Within ML-r2SCAN meta-GGA, In2Cu2Ge7N8O7 in P21 is found to have a phonon zero-point energy EZP of 77 meV per atom.